Calculated results with some random noise added

approximate hybrid DFT (HSE06) run on BN (space group F-43m), Zr migration by the interstitial mechanism, zinc-blende, charge +4 (remark: In r2SCAN a form with the displaced host atom further from the guest, or the host further rearranged, lies up to 0.6 eV below the lowest compact form) finished: 3D migration barrier = 4 eV
approximate DFT (r2SCAN) run on ZnS (space group F-43m), Ta migration by the interstitial mechanism, zinc-blende, charge +2, unpaired electrons: 3 (remark: If the spin changes on the way, to 1 unpaired electrons, the barrier in r2SCAN could be as low as 1.21 eV; If the spin changes on the way, to 1 unpaired electrons, the barrier in HSE06 could be as low as 1.48 eV) finished: 3D migration barrier = 1.05 eV
approximate hybrid DFT (HSE06) run on LiTaO3 (space group R3c), In migration by the interstitial mechanism, rhombohedral, charge +3 finished: migration barrier in the (0 0 1) plane = 3.26 eV
approximate DFT (r2SCAN) run on C54 TiSi2, N_i migration finished: migration energy (Em) parallel to [0 1 1] = 1.08 eV
approximate DFT (r2SCAN) run on diamond-cubic C, H_i migration, q=+1 finished: 3D migration barrier = 0.11 eV
approximate DFT (r2SCAN) run on hexagonal La2O3, C_i migration, q=+4 (remark: The lowest form's or the saddle's largest moves, in the smaller cell and then in HSE06, add up to over 0.8 Å, so HSE06's value is less sure) finished: migration barrier in the (0 0 1) plane = 0.73 eV
approximate DFT (r2SCAN) run on AlN, Ni_i migration, q=0 finished: migration barrier in the (0 0 1) plane = 0.53 eV
approximate DFT (r2SCAN) run on 3C-SiC, S_i migration, q=+2 finished: 3D migration barrier = 2.35 eV
approximate DFT (r2SCAN) run on ZrO2 (space group P21/c), Ta migration by the interstitial mechanism, monoclinic, charge +5 (remark: The lowest form's or the saddle's largest moves, in the smaller cell and then in HSE06, add up to over 0.8 Å, so HSE06's value is less sure) finished: migration energy (Em) parallel to [1 0 1] = 2.07 eV
approximate DFT (r2SCAN) run on Au, diffusion of the Nb_Au-V_Au complex finished: 3D migration barrier = 1.33 eV
approximate DFT (r2SCAN) run on MgO (space group Fm-3m), F migration by the interstitial mechanism, rock-salt, charge -1 finished: 3D migration barrier = 1.26 eV
approximate hybrid DFT (HSE06) run on rutile GeO2, diffusion of the Cl_O-V_O complex, q=+1 finished: 3D migration barrier = 4.66 eV
approximate DFT (r2SCAN) run on zinc-blende BAs, H_i migration, q=-1 finished: 3D migration barrier = 1.19 eV